A machine-learned model estimated all of the following values to approximate the stated functional; they are not calculations or measurements. Some random noise has been added.

The value we adopt for the ML-r2SCAN bulk-to-interface transfer energy (dopant energy at the best interface site minus that in the semiconductor) of the nickel interstitial at the boundary between Si(111) and a film of Zr5Si3 (remark: an idealized interface) is -2.0 eV.
If you need the total association energy (energy released when the vacancy and all dopants come together, all species neutral) for the Ga3SV cluster in diamond cubic silicon, ML-HSE06 gives 6.5 eV.
For indium at a site normally held by Ge at the interface of Ge(110) with an overlayer of Y3Si5 (remark: an idealized interface), the dopant segregation energy at the ML-r2SCAN level of theory is about -0.5 eV.
ML-HSE06 binding energy (positive if they attract) (between neutral defects) for H on O's site next to interstitial Ru in rutile SnO2 (P42/mnm): 2.24 eV.
The value we adopt for the ML-r2SCAN+rVV10 relaxed work of adhesion of the Pd(111)/MgAl2O4(001) junction incorporating a sheet density of 3.8e14 nitrogen atoms per cm² (remark: this method failed a lab check: a work of adhesion's change between two substrates) is 0.8 J/m².
The binding energy (positive if they attract) (between neutral defects) for a substitutional Cr dopant complexed with N at an interstitial site in diamond cubic Si (No. 227), according to ML-HSE06, is 2.1 eV.
The value we adopt for the ML-r2SCAN relaxed work of separation (impurity left on the energetically preferred surface) of the Ni(111)/MgGa2O4(001) interface after the addition of 1.4e15 fluorine atoms per square centimetre (remark: not checked against measurements) is 0.3 J/m².
Our ML-r2SCAN estimate of the segregation energy (best interface site versus semiconductor bulk, negative values favour pile-up) for one palladium atom in an interstitial position placed at the ZrMo2 (relaxed from COD 1522745)-on-SiGe(100) interface (remark: an idealized interface) is -1.5 eV.
For calcium on the silicon site adjacent to gold on the germanium site in zincblende Si₀.₅Ge₀.₅ (ordered alloy), we find the ML-HSE06 binding energy Eb (positive if bound) for neutral pair from neutral constituents to be about 1.84 eV.
The ML-HSE06 data give the pairing energy (neutral defects, isolated defects minus complex) for the (C_i–F_i) defect complex in monoclinic zirconia as 2.5 eV.
In the ML-HSE06 description of a monovacancy with two Mg and two Te substituted in its first shell in Si-I (remark: all defects neutral), the total cluster binding energy is 9.33 eV.
